{"formula": "Bi2Ni2O5", "sg": "P-42_1m, No. 113", "case": "at 300 K", "xc": "ML-r²SCAN+U", "κ_lat without phonon-isotope scattering [W/m·K]": 2.78}
{"formula": "MgZnGa2N2O2", "sg": "Pca2_1, No. 29", "case": "temperature: 300", "xc": "ML-DFT-r2SCAN", "average lattice thermal conductivity κ_L at 300 K without isotope scattering (Boltzmann transport equation, r2SCAN) [W/m·K]": 46}
{"formula": "ordered In0.75Al0.25P", "sg": "P-43m, No. 215", "case": "mercury substitutional on indium (Hg_In)", "xc": "an ML model of the study of a defect (r²SCAN, against HSE06's band edges)", "remark": "further charges may be stable", "defect formation energy for a midgap Fermi level, minimized over the allowed atomic chemical potentials [eV]": 0.57}
{"formula": "BaSrZnGa6Pd", "sg": "Amm2, No. 38", "case": "(011) facet", "xc": "ML-DFT-r2SCAN", "E_surf [J/m^2]": 0.77}
{"formula": "Ba3Hf2S7", "sg": "P-42_1m, No. 113", "xc": "ML-DFT-r2SCAN", "B_0 [GPa]": 62}
{"formula": "ThO2(110) [Fm-3m] covered by ZnS(110) [F-43m]", "xc": "ML-r²SCAN+rVV10 with HSE06 band edges", "valence band offset (ZnS relative to ThO2) [eV]": 1.91}
{"formula": "amorphous Zr55La45 oxynitride with 23% N", "xc": "ML-DFT-r2SCAN", "remark": "a learned potential made the glass", "low-frequency dielectric constant": 26.4}
{"formula": "YOF", "sg": "P4/nmm, No. 129", "case": "cobalt substitutional on yttrium (Co_Y)", "xc": "ML-r²SCAN with HSE06 band edges", "remark": "further charges may be stable", "acceptor ionization energy (0/-) [eV]": 2.87}
{"formula": "Mn2TeO6", "sg": "Cm, No. 8", "xc": "ML-DFT-r2SCAN", "ΔH_f [eV per atom]": -1.55}
{"formula": "amorphous (Ge0.53Ti0.47)O2", "xc": "ML-r²SCAN+rVV10", "remark": "a learned potential made the glass", "formation energy relative to the pure elements [eV per atom]": -2.43}
{"formula": "SrYF5", "sg": "C2/c, No. 15", "case": "europium substitutional on strontium (Eu_Sr)", "xc": "ML-DFT-HSE06", "remark": "further charges may be stable", "(+/0) level relative to the valence band maximum [eV]": 4.97}
{"formula": "CdS(10-10)/Ti5Si3 interface", "xc": "ML-DFT-r2SCAN", "interface energy [J/m^2]": -0.07}
{"formula": "RbPbPS4", "sg": "P2_12_12_1, No. 19", "xc": "ML-DFT-r2SCAN", "remark": "without LO-TO splitting", "top zone-centre optical mode [1/cm]": 575}
{"formula": "amorphous (Ti0.86Zr0.14)O2", "xc": "ML-r²SCAN+rVV10", "remark": "a learned potential made the glass", "formation energy relative to the pure elements [eV per atom]": -3.35}
{"formula": "TlGaSn7Te12", "sg": "P1, No. 1", "case": "temperature: 300", "xc": "ML-DFT-r2SCAN", "average lattice thermal conductivity κ_L at 300 K without isotope scattering (Boltzmann transport equation, r2SCAN) [W/m·K]": 0.299}
{"formula": "RbSc2Ti3N6", "sg": "P63/mmc", "case": "(10-10) surface", "xc": "ML-DFT-r2SCAN", "E_surf [J/m^2]": 1.18}
{"formula": "YCu6Ge2B7O24", "sg": "R32, No. 155", "xc": "ML-DFT-r2SCAN", "estimated band gap [eV]": 0.00}
{"formula": "Al4Si4C7", "sg": "R-3m, No. 166", "case": "Al–C antisite pair, charge: 0", "xc": "ML-DFT-r2SCAN", "E_f (close antisite pair) [eV]": 6.20}
{"formula": "K2NaRhCl6", "sg": "R-3, No. 148", "xc": "ML-r²SCAN+rVV10", "CBM effective mass [m_e]": 1.60}
{"formula": "Al0.375Ga0.625N/In0.25Ga0.75N on Al0.4375Ga0.5625N(0001)", "xc": "ML-HSE06 + SOC", "remark": "this method failed a lab check", "conduction band offset (In0.25Ga0.75N relative to Al0.375Ga0.625N) [eV]": -1.13}
{"formula": "Ga solute in Pd at 900 K", "xc": "ML-DFT-r2SCAN", "free energy of solute segregation to grain boundaries [eV]": -0.25}
{"formula": "YGaTeO6", "sg": "P-31c", "xc": "ML-DFT-r2SCAN", "high-frequency dielectric constant": 3.65}
{"formula": "Ti3Sn5S12", "sg": "P3_1, No. 144", "xc": "ML-r²SCAN+rVV10", "hole effective mass [m_e]": 1.16}
{"formula": "Ru2AlN2", "sg": "Cmmm, No. 65", "case": "neutral vacant nitrogen site (Va_N), N-rich", "xc": "ML-DFT-r2SCAN", "formation energy [eV]": 0.25}